A fitted model's guesses for real and hypothetical materials.

crystal & theory & specific interfacial energy [J m⁻²] \\
\hline
TaB contact to Si (110), with Pd segregated at the interface & ML-r2SCAN meta-GGA & 1.26 \\